Properties predicted by machine learning (not first-principles results):

Calculations on LaRuRhGaAs [P4/nmm] with ML-r2SCAN yield a plasma energy of 3.50 eV.
With ML-r2SCAN, we obtain for As26 Cd1 Ga24 Pb1 [No. 146] an electron band mass of 0.061 m₀.
With ML-r2SCAN, we obtain for Ba1 Sn1 [No. 194] a room-temperature resistivity of 82 μΩ·cm.
With ML-HSE06, on the structure from r2SCAN+U, we obtain for Ba14Ca3Y8Mn4S21O12 [Pm] an ε_∞ (HSE06) of 4.58.
Calculations on a (131) slab of Rb2 Sb2 Y1 [No. 63] with ML-r2SCAN+rVV10 yield a workfunction of 2.83 eV.
Calculations on Cr1 Ge5 Mo2 O15 Tc1 [No. 4] with ML-r2SCAN+U (remark: without LO-TO splitting) yield a top zone-centre optical mode of 878 cm⁻¹.
With ML-r2SCAN, we obtain for the Zn–O exchange defect in O1 Zn6 [No. 63] (charge: 0) an energy cost of swapping two nearby atoms of 2.43 eV.
Calculations on Al10 Li3 O18 Y1 [No. 12] with ML-r2SCAN yield an electronic contribution to the dielectric constant from r2SCAN of 2.96.
With ML-r2SCAN, we obtain for Al2 Pd5 Tb1 [No. 139] (remark: 4f levels left out) a predicted E_gap of 0.00 eV.
With ML-HSE06 with spin–orbit coupling, we obtain for In0.875Al0.125P0.25Sb0.75/MgSe0.25Te0.75 on MgTe(001) (remark: this method failed a lab check) a VBM of In0.875Al0.125P0.25Sb0.75 relative to MgSe0.25Te0.75 of 1.36 eV.
Calculations on a (102) slab of B2 Nb5 Si1 [No. 140] with ML-r2SCAN yield a surface formation energy of 2.94 J m⁻².
With ML-r2SCAN, we obtain for a (10-14) slab of C3 Cr2 Nb2 [No. 166] a surface formation energy of 1.89 J m⁻².
Calculations on the Cd (0001)–RuO2 (100) interface with ML-r2SCAN+rVV10 (remark: this method failed a lab check) yield an interfacial work of separation of 1.24 J m⁻².
Calculations on a CaSi contact to InP (110) with ML-r2SCAN yield a γ_int of -0.45 J m⁻².
Calculations on Co on Ti's site in Na2Ti4O9 [C2/m] with ML-r2SCAN with HSE06 band edges (remark: further charges may be stable) yield a (0/+) charge transition level above the VBM of 1.24 eV.
Calculations on S2OH8 [C2/m] with ML-HSE06 yield a high-frequency dielectric constant ε_∞ of 2.56.
With ML-r2SCAN+U, we obtain for Er1 Ho3 O11 V1 Zr2 [No. 2] (remark: 4f levels left out) a predicted E_gap of 1.82 eV.
Calculations on Hg4 Mn8 O6 Sc3 [No. 157] with ML-r2SCAN yield a heat of formation of -1.54 eV atom⁻¹.
Calculations on TaMoN on Si(111) with ML-r2SCAN yield a γ_int of 0.43 J m⁻².
Calculations on Mg2P [R-3m] with ML-r2SCAN yield a predicted E_gap of 0.00 eV.
Calculations on a (111) slab of europium polonide (EuPo) [No. 225] with ML-r2SCAN+rVV10 yield a surface formation energy of 0.93 J m⁻².
With ML-r2SCAN+rVV10, we obtain for C4H11N9O8 [No. 2] a hole effective mass m_h* of 11.4 m₀.
Calculations on the cubic MgSe (100)/cubic Si (110) interface, lattice match 2 with ML-r2SCAN+rVV10 with HSE06 band edges yield a VBM of MgSe relative to Si of -1.66 eV.
With ML-r2SCAN+rVV10, we obtain for amorphous Al51Hf49 oxynitride with 23% N (remark: a learned potential made the glass) a density of 6.91 g cm⁻³.